Values estimated by a neural network for materials that may not exist (not first-principles results):

Q: What does ML-r2SCAN give for SrIrIn2 [Cmcm, No. 63]?
A: The direction-averaged coefficient of linear thermal expansion (CLTE) at room temperature is 13.7 ppm/K.

Q: What does ML-r2SCAN+rVV10 with HSE06 band edges give for Fd-3m ZnGa2O4(110) on I-42d CuGaS2(103)?
A: The valence-band edge of ZnGa2O4 above that of CuGaS2 is -2.67 eV.

Q: What does ML-r2SCAN+rVV10 give for non-crystalline In22W7Zn4.4Bi3.3O63.3 (remark: a learned potential made the glass)?
A: The E is 83 GPa.

Q: What does ML-GW (G₀W₀@r2SCAN) give for CsGaP2 [P2_1, No. 4]?
A: The predicted band gap Eg is 2.40 eV.

Task: estimate the ML-r2SCAN on a learned potential's paths result for C interstitial migration in V7TaC8 [Fm-3m, No. 225] (path: the easiest).
Answer: migration barrier 0.75 eV

Q: What does ML-r2SCAN give for Sn7GeIr48Au8 [Fmm2]?
A: The modulus of elasticity in shear is 106 GPa.

Task: estimate the ML-r2SCAN with HSE06 band edges result for a vacancy on the O sublattice (V_O) in SrMoO4 [I4_1/a, No. 88] (remark: further charges may be stable).
Answer: (+/0) thermodynamic transition level above the valence band edge 3.60 eV

Q: What does ML-r2SCAN give for the V3Cd/a-ZrO2 interface (remark: a learned potential made the glass)?
A: The unrelaxed interfacial separation energy per unit area is 1.77 J/m^2.

Task: estimate the ML-r2SCAN result for Sr2Zr7O16 [Pca21].
Answer: bulk elastic modulus 161 GPa

Task: estimate the ML-r2SCAN result for Ti4AlSi2Ru7Rh2 [I4mm, No. 107].
Answer: predicted band gap Eg 0.00 eV

Q: What does ML-r2SCAN give for amorphous iron-niobium-silicon (58 at.% Fe, 28 at.% Nb and 14 at.% Si) (remark: a learned potential made the glass)?
A: The mass density (ρ) is 7.60 g/cm3.

Q: What does ML-HSE06 + spin-orbit coupling give for the CdS/MgSe heterojunction, coherently strained to (110)-oriented InP (remark: this method failed a lab check)?
A: The conduction-band edge of MgSe above that of CdS is 1.23 eV.

Task: estimate the ML-r2SCAN result for CoO(OH) [Pmn2_1, No. 31].
Answer: lattice contribution to the thermal conductivity at room temperature (directional average, single isotope per element, r2SCAN + BTE) 79 W m-1 K-1

Q: What does ML-r2SCAN give for the interface between IrGa and GaP (100)?
A: The interface energy E_int is 0.77 J/m^2.

Task: estimate the ML-r2SCAN result for Pd3Ag3Sb2 [Imm2, No. 44].
Answer: Drude plasma energy ħΩ_p 4.80 eV

Task: estimate the ML-r2SCAN result for TlAgSeO4 [I-4, No. 82].
Answer: ΔEf -0.70 eV atom⁻¹

Q: What does ML-r2SCAN give for crystalline W3Zr on amorphous HfO2 with 7 O/nm² between them (remark: a learned potential made the glass)?
A: The unrelaxed interfacial separation energy per unit area is 3.27 J/m^2.

Q: What does ML-r2SCAN give for a dilute Au solute in omega-Hf?
A: The dissolution energy from the elemental solute is -0.45 eV.

Q: What does ML-r2SCAN give for Fe8Cr2Mn [C2/m, No. 12]?
A: The Drude plasma energy ħΩ_p is 3.43 eV.

Q: What does ML-r2SCAN+rVV10 give for La5AuSe8 [I-4, No. 82]?
A: The ΔEf is -2.09 eV atom⁻¹.

Q: What does ML-r2SCAN+rVV10 give for TiN (001)/rhenium trioxide-type ReO3 (110) (remark: this method failed a lab check)?
A: The interfacial work of separation is 1.77 J/m^2.

Task: estimate the ML-r2SCAN result for Hf2TiIr3BiSb2 [I-4m2, No. 119] (temp. 300 K).
Answer: κL (isotopically pure) 11.4 W m-1 K-1

Q: What does ML-r2SCAN give for Ac2IrAu [R-3m, No. 166]?
A: The ΔEf is -0.79 eV atom⁻¹.

Task: estimate the ML-r2SCAN+U result for Ba4MgRe2S12 [Pc, No. 7].
Answer: me* 2.14 mₑ

Task: estimate the ML-r2SCAN+U+rVV10 result for LuTaO4 [I4_1/a, No. 88].
Answer: me* 3.1 mₑ

Task: estimate the ML-r2SCAN with HSE06's shift result for non-crystalline aluminum-arsenic-tellurium-selenium (19 at.% Al, 7 at.% As, 44 at.% Te and 30 at.% Se) (remark: a learned potential made the glass; this method failed a lab check).
Answer: predicted Tauc bandgap Eg 0.86 eV

Task: estimate the ML-HSE06 + spin-orbit coupling result for GaP0.1875Sb0.8125/In0.9375Al0.0625As0.9375P0.0625 on In0.9375Ga0.0625P(001) (remark: this method failed a lab check).
Answer: conduction-band edge of In0.9375Al0.0625As0.9375P0.0625 above that of GaP0.1875Sb0.8125 -0.85 eV

Q: What does ML-r2SCAN+rVV10 give for non-crystalline Al16.8Nb9.5Hf5.6Sc3.2O64.9 (remark: a learned potential made the glass)?
A: The mass density (ρ) is 4.92 g/cm3.

Task: estimate the ML-r2SCAN result for CuZnF4 [I-4, No. 82].
Answer: effective mass of holes 14.1 mₑ

Q: What does ML-HSE06 give for Cs2La2Zn5Ag2F20 [P-1]?
A: The predicted band gap Eg is 4.77 eV.

Task: estimate the ML-PBEsol result for BaYAu2 [P4/mmm].
Answer: electron-phonon resistivity at 300 K 29.0 μΩ·cm

Task: estimate the ML-r2SCAN+rVV10 with HSE06 band edges result for O-site N (N_O) in TeC3O [Cm, No. 8] (remark: further charges may be stable).
Answer: (0/-) thermodynamic transition level above the valence band edge 0.62 eV